Estimated by a model fitted to DFT

| Formula | Theory | Remark | Result |
|---|---|---|---|
| hexagonal SrAg5(10-10)/tetragonal ZnSiAs2(100) stack | ML-predicted r²SCAN+rVV10 | this method failed a lab check: work of separation | interface separation energy 1.22 J/m2 |
| tetragonal Ni2B(110)/t-ZrO2(100) stack | ML-predicted r²SCAN+rVV10 | this method failed a lab check: work of separation | interface separation energy 1.98 J/m2 |
| cubic V3Si(110)/cubic PbTe(110) stack | ML-predicted r²SCAN+rVV10 | this method failed a lab check: work of separation | interface separation energy 1.93 J/m2 |
| orthorhombic VB(010)/tetragonal VNi3(112) stack | ML-predicted r²SCAN+rVV10 | - | interface separation energy 5.95 J/m2 |
| tetragonal Ta5Si3(110)/tetragonal CdSnAs2(110) stack | ML-predicted r²SCAN+rVV10 | this method failed a lab check: work of separation | interface separation energy 2.58 J/m2 |
| cubic KCl(110)/hexagonal K3Bi(10-10) stack | ML-predicted r²SCAN+rVV10 | - | interface separation energy 0.29 J/m2 |
| Bi(0001) on TiAl-terminated Ti3AlC(001) | ML-predicted r²SCAN+rVV10 | this method has passed no lab check, and failed one on pairs that react | work of interfacial separation per unit area 1.19 J/m2 |
| Fm-3m NdSe(100) on I41/amd CaCrO4(101) | ML-predicted r²SCAN+rVV10 | this method failed a lab check: work of separation | interface separation energy 1.85 J/m2 |
| Pm-3m TiRu(111) on Fd-3m LuRh2(111) | ML-predicted r²SCAN+rVV10 | - | interface separation energy 4.29 J/m2 |
| hexagonal ScAl3C3(0001)/monoclinic ScAl3N4(010) [wurtzite (11-20)] stack | ML-predicted r²SCAN+rVV10 | - | interface separation energy 1.8 J/m2 |
| orthorhombic CuSe2(010)/rhombohedral As(0001) stack | ML-predicted r²SCAN+rVV10 | - | interface separation energy 0.32 J/m2 |
| P6/mmm ThNi2(10-10) on Cmcm Fe3Al2Si4(001) | ML-predicted r²SCAN+rVV10 | - | interface separation energy 4.4 J/m2 |
| P42/mnm MoO2(101) on I4/mmm TiGa3(001) | ML-predicted r²SCAN+rVV10 | - | interface separation energy 2.71 J/m2 |
| hexagonal SrPd5(11-21)/trigonal CaSb2O6(11-20) stack | ML-predicted r²SCAN+rVV10 | this method failed a lab check: work of separation | interface separation energy 1.75 J/m2 |
| hexagonal Nb3Se4(10-10)/trigonal Co2AlSi2(0001) stack | ML-predicted r²SCAN+rVV10 | - | interface separation energy 1.6 J/m2 |
| t-ZrO2(001)/cubic Co3O4(100) stack | ML-predicted r²SCAN+rVV10 | - | interface separation energy 2.36 J/m2 |